Estimated by a model fitted to DFT

Crystal & Theory & Remark & Work of separation [J m⁻²] \\
\hline
interface between Tl(0001) and Ti2N(101) & ML-r2SCAN+rVV10 & this method has passed no lab check, and failed one on pairs that react & 1.8 \\
P(010) (Cmce) with a HfRu(110) (Pm-3m) overlayer & ML-r2SCAN+rVV10 & this method failed a lab check: work of separation & 2.4 \\
MoS2(0001) (P63/mmc) with a ThIr5(0001) (P6/mmm) overlayer & ML-r2SCAN+rVV10 & this method failed a lab check: work of separation & 2.2 \\
I41md NbP(001) on P21/m TiS3(10-1) & ML-r2SCAN+rVV10 & this method failed a lab check: work of separation & 3.8 \\
In(001) (I4/mmm) with a TiSi(210) (Pnma) overlayer & ML-r2SCAN+rVV10 & - & 1.5 \\
Y5Si3(10-10) (P63/mcm) with an Ag(110) (Fm-3m) overlayer & ML-r2SCAN+rVV10 & - & 2.3 \\
Ag2ZnSnS4(103) (I-42m) with a Fe(110) (Im-3m) overlayer & ML-r2SCAN+rVV10 & this method failed a lab check: work of separation & 2.5 \\
RuSi(110) (P213) with an AgSbF6(110) (Ia-3) overlayer & ML-r2SCAN+rVV10 & - & 1.2 \\
Mo(100) (Im-3m) with a Ta3Al2C(100) (P4132) overlayer & ML-r2SCAN+rVV10 & - & 5.9 \\
R-3c LaAlO3(11-20) on P21/c LaTaO4(001) & ML-r2SCAN+rVV10 & - & 1.8 \\
ZnO(11-20) (P63mc) with a Cu2ZnSnS4(100) (I-4) overlayer & ML-r2SCAN+rVV10 & - & 1 \\
P63/mmc Ti3Al(0001) on I4/m Ti5Te4(100) & ML-r2SCAN+rVV10 & - & 1.5 \\
ScB2(11-20) (P6/mmm) with an Ir(100) (Fm-3m) overlayer & ML-r2SCAN+rVV10 & - & 5.4 \\
BP(111)B (F-43m) with an AlInN2(010) (Pmc21) [wurtzite (10-10)] overlayer & ML-r2SCAN+rVV10 & - & 2.9 \\
Ti5Al2C3(0001) (R-3m) with a MoB2(10-14) (R-3m) overlayer & ML-r2SCAN+rVV10 & - & 4.8 \\
R-3m B(11-20) on P-421m BaS3(001) & ML-r2SCAN+rVV10 & - & 1.7 \\
YSi2(001) (I41/amd) with a Co2MnSi(211) (Fm-3m) overlayer & ML-r2SCAN+rVV10 & - & 3.4 \\
ZrSe2(0001) (P-3m1) with a Mo3Si(111) (Pm-3n) overlayer & ML-r2SCAN+rVV10 & this method failed a lab check: work of separation & 1.7 \\
interface between Ni(111) and LiTaO3(10−10) & ML-r2SCAN+rVV10 & this method failed a lab check: a work of adhesion's change between two substrates & 1.5 \\
interface between TiN(001) and CeO2(111) & ML-r2SCAN+rVV10 & this method failed a lab check: a work of adhesion's change between two substrates & 1.6 \\
TiSe2(0001) (P-3m1) with a SmRh(110) (Pm-3m) overlayer & ML-r2SCAN+rVV10 & - & 1.6 \\
TiRe(100) (Pm-3m) with a V2AlC(0001) (P63/mmc) overlayer & ML-r2SCAN+rVV10 & - & 5.8 \\
Lu2Si2O7(110) (C2/m) with an YN(100) (Fm-3m) overlayer & ML-r2SCAN+rVV10 & - & 1.4 \\
LaCuOS(101) (P4/nmm) with a RuB2(100) (Pmmn) overlayer & ML-r2SCAN+rVV10 & this method failed a lab check: work of separation & 2 \\